Ag1 O8 Rb3 W2 (P-3m1, trigonal)
functional: ML-r2SCAN + SOC
electronic band gap at the r2SCAN+SOC level: 4.08 eV

Ba1 Co4 Sn6 (I-42m, tetragonal)
functional: ML-r2SCAN
interband contribution to ε_2 at 3 eV: 20.2